Q: What does ML-r2SCAN give for a Ni<sub>2</sub>Ge/diamond(100) stack?
A: The interface energy E<sub>int</sub> is 3.91 J m⁻².

Task: estimate the ML-RPBE result for the (01-11) face of PdMgSn<sub>2</sub> in No. 164.
Answer: E<sub>vac</sub> − E<sub>F</sub> 3.90 eV

Task: estimate the ML-r2SCAN result for MnCo3Si3 in R-3m.
Answer: shear elastic modulus 108 GPa

Q: What does ML-r2SCAN+rVV10 with HSE06 band edges give for CaMg<sub>2</sub>N<sub>2</sub>(0001) [P-3m1]/NaErS<sub>2</sub>(0001) [R-3m] (remark: 4f levels left out)?
A: The valence band discontinuity ΔE<sub>v</sub> (positive if higher in CaMg<sub>2</sub>N<sub>2</sub>) is 1.44 eV.